compound  symmetry  method  electron effective mass [mₑ]
Li6AtCl5  C2/m, No. 12  ML-DFT-r2SCAN  0.4
Ba4PuN5  Cmmm, No. 65  ML-r2SCAN+rVV10  3